Machine-learning estimates, not calculations

At the ML-predicted r2SCAN+rVV10 level, orthorhombic MgGeN2 (010) covered by hexagonal Hf5Al3N (10-10) (remark: this method failed a lab check: work of separation) shows an ideal work of separation (W_sep) of 2.24 J m-2.